Estimated by a model fitted to DFT

ML-predicted r²SCAN+rVV10 predicts that the rhombohedral diyttrium carbide (0001)/hexagonal YCu₅(101̄0) interface has a work per unit area to separate the interface into two free surfaces of 2.72 J m-2. ML-predicted r²SCAN+rVV10 gives the MoSi2-type TaNi₂(110)/orthorhombic tin monosulfide (100) interface (remark: this method failed a lab check: work of separation) a work per unit area to separate the interface into two free surfaces of 1.87 J m-2. ML-predicted r²SCAN+rVV10 gives Pbam Y4C5(010) on Cmcm ZrSi(001) a work per unit area to separate the interface into two free surfaces of 2.65 J m-2. ML-predicted r²SCAN+rVV10 gives the fcc copper(110)/orthorhombic iron diselenide (001) interface (remark: this method failed a lab check: work of separation) a work per unit area to separate the interface into two free surfaces of 1.88 J m-2. ML-predicted r²SCAN+rVV10 gives P-3m1 PdTe2(0001) on Fm-3m Co2FeAl(111) a work per unit area to separate the interface into two free surfaces of 3.1 J m-2. ML-predicted r²SCAN+rVV10 gives the cubic zirconium carbide (100)/hexagonal SrAg₅(101̄0) interface a work per unit area to separate the interface into two free surfaces of 1.36 J m-2. ML-predicted r²SCAN+rVV10 predicts that diniobium carbide (011̄2) (anti-CdI2 structure) covered by tin(100) (remark: this method has passed no lab check, and failed one on pairs that react) has a reversible work per unit area to separate the interface into two free surfaces of 2.46 J m-2. ML-predicted r²SCAN+rVV10 gives the hexagonal praseodymium(0001)/rhombohedral KErTe₂(101̄4) interface (remark: this method failed a lab check: work of separation) a work per unit area to separate the interface into two free surfaces of 1.23 J m-2.